Calculated results with some random noise added

| Crystal | Symmetry | System | Functional | Remark | Result |
|---|---|---|---|---|---|
| wurtzite GaN | - | extra H atom between lattice sites in the first coordination shell of C substituting for Ga | approximate HSE06 | - | association energy for C_Ga(+1) + H_i(+1) → C_Ga–H_i(+2) 1.62 eV |
| 2H-MoS2 | P63/mmc | Re on Mo's site next to a vacancy of Mo | approximate HSE06 | the donor level of Re_Mo is probably too deep | binding energy (positive if they attract) (between neutral defects) 1.19 eV |
| β-Ga2O3 | - | substitutional N on the O site next to C occupying one O site | approximate HSE06 | - | energy gain upon C_O(+3) + N_O(0) → C_O–N_O(+3) 3.12 eV |
| alpha-Al2O3 | R-3c | complex of substitutional Y on the Al sublattice and the O vacancy | approximate HSE06 | - | equilibrium binding energy at mid-gap 0.88 eV |
| alpha-SnO | - | 1NN complex of one K atom in place of a host Sn atom with Na on the Sn sublattice | approximate HSE06 | - | charge-conserving binding energy for K_Sn(-1) + Na_Sn(-1) → K_Sn–Na_Sn(-2) -0.17 eV |
| ZB GaAs | - | Mg on Ga's site next to Se on As's site | approximate HSE06 | - | binding energy (positive if they attract) (Mg_Ga(-1) + Se_As(+1) → Mg_Ga–Se_As(0)) 0.76 eV |
| Hf0.5Zr0.5O2 in hafnia's polar orthorhombic form, with Hf and Zr in alternate (001) planes | - | one Sr atom in place of a host Hf atom next to the Sc-on-Hf substitution | approximate HSE06 | - | charge-neutral pair binding energy 0.6 eV |
| 2H-AlN | - | O at a N site next to substitutional S on the N sublattice | approximate HSE06 | - | binding energy when E_F lies at mid-gap -0.44 eV |